Estimates only: a machine-learned model predicted what each named method would give, and no value below is a calculation or measurement. Some random noise has been added.

System: interstitial Li with Mn on the Si sublattice as its nearest neighbour in Si (Fd-3m); functional: surrogate HSE06; neutral-pair binding energy (positive when the pair is more stable than its separate neutral parts): 1.9 eV.
Modelling the vacancy-centred Sb2Si2V cluster in Ge (remark: all defects neutral) with surrogate HSE06, one finds that the total binding energy is about 3.3 eV.
Estimated binding energy for an interstitial Na atom and an interstitial vanadium atom in adjacent positions in the germanium lattice (remark: all defects neutral) (surrogate HSE06): 0.9 eV.
The surrogate HSE06 number for the interstitial binding energy (relative to the existing neutral cluster and a distant neutral interstitial, positive if bound) of one S atom in an interstitial position bound to the vacancy-dopant cluster S4V in Ge (Fd-3m) is about 2.1 eV.
The binding energy (cost of moving the two defects far apart, all species neutral) for Na at an interstitial site in the first coordination shell of Se on a host lattice site in Si, according to surrogate HSE06, is about 0.73 eV.
According to surrogate HSE06, the defect-pair binding energy for the 1NN complex of Fe occupying one Ge site with Al on the Ge sublattice in Ge (Fd-3m) (remark: all defects neutral) equals 0.1 eV.
This section concerns a complex of a single Mg atom replacing Si and one O atom in an interstitial position at nearest-neighbour separation in SiGe, ordered as zinc blende (the real alloy is random), whose pairing energy (isolated neutral defects minus neutral pair, positive if bound) in surrogate HSE06 is about 0.64 eV.
The entry for the defect in Ge (Fd-3m) made by adding one Cr atom in an interstitial position to a vacant site bordered by two N in substitutional positions (remark: all defects neutral) records the surrogate HSE06 incremental interstitial binding energy as 3.31 eV.
The pair binding energy (neutral charge states, negative if unbound) that surrogate HSE06 assigns to one Au atom in place of a host Si atom adjacent to a single Mn interstitial in SiGe, ordered as zinc blende (the real alloy is random) is about 2.05 eV.
Checked the surrogate HSE06 total neutral-cluster binding energy for a cluster of one B and three Ga substituted next to a vacancy in Ge and got about 1.8 eV.
Our surrogate HSE06 estimate of the incremental interstitial binding energy for an extra W atom between lattice sites bound to a monovacancy with three Zn substituted in its first shell in Si (Fd-3m) (remark: all defects neutral) is about 2.4 eV.
Within the surrogate HSE06 approximation, the neutral-pair binding energy for a single N atom replacing Ge next to interstitial Al in SiGe, ordered as zinc blende (the real alloy is random) takes the value 3.5 eV.
This section concerns Fe at an interstitial site adjacent to the B interstitial in Ge, whose pair stabilization energy (energy saved by combining two neutral defects into a neutral complex) in surrogate HSE06 is 2.4 eV.
Going by surrogate HSE06, the total neutral-cluster binding energy for a single AsSV defect in silicon should be 4.73 eV.
In surrogate HSE06, the binding energy of the added interstitial associated with an interstitial Ta atom bound to a complex of one vacancy and two Zn on adjoining lattice sites in germanium (remark: all defects neutral) is about 2.35 eV.
The surrogate HSE06 value of the association energy (energy released on pairing, with all species neutral) for Co occupying one Si site and the Ca_Si substitutional defect side by side in SiGe (F-43m) is 1.2 eV.
The surrogate HSE06 number for the sequential binding energy (energy with which the preformed neutral cluster holds one further neutral interstitial) of Si (Fd-3m) containing one Zr atom in an interstitial position attached to the vacancy-centred B3V cluster is 4.79 eV.
